ordered K1.5Na0.5Sn2O3 in R3, No. 146, (01-12) face / ML-r²SCAN+rVV10 / specific surface energy 0.62 J/m2
CsFr2Sc(PO4)2 in P-3m1, (10-11) surface / ML-r²SCAN / specific surface energy 0.45 J/m2
MgY2SrO5 in Pnma, No. 62, (1 0 0) face / ML-r²SCAN / specific surface energy 1.28 J/m2
Cs2HfTiNiGeAu8 in P4mm, No. 99, (2 0 1) face / ML-r²SCAN+rVV10 / specific surface energy 0.81 J/m2
BaSr2Si3Pt3 in P213, No. 198, (2 1 0) face / ML-r²SCAN / specific surface energy 0.98 J/m2
TaSnTe2 in P-6m2, No. 187, (0001) face / ML-r²SCAN+rVV10 / specific surface energy 0.32 J/m2
Fe4WZr in P63mc, No. 186, (11-23) face / ML-PBEsol / specific surface energy 3.23 J/m2
SrMn2F6 in P-31m, (10-10) surface / ML-r²SCAN / specific surface energy 0.59 J/m2
VBiZn2O6 in Cmc21, No. 36, (1 3 0) face / ML-r²SCAN / specific surface energy 0.66 J/m2
Y3CeK4S8 in R-3m, No. 166, (0001) face / ML-r²SCAN+rVV10 / specific surface energy 0.61 J/m2
TiScSb2 in P4/mmm, No. 123, (0 0 1) face / ML-r²SCAN / specific surface energy 0.59 J/m2
Al5NiHo in P4/mmm, No. 123, (1 1 0) face / ML-r²SCAN / specific surface energy 1.51 J/m2